Estimated by a model fitted to DFT

| formula | system | functional | binding energy (positive if they attract) (between neutral defects) [eV] |
|---|---|---|---|
| wurtzite zinc oxide | Zr–Li complex (Zr<sub>Zn</sub>–Li<sub>Zn</sub>) | ML-predicted HSE06 | 3.51 |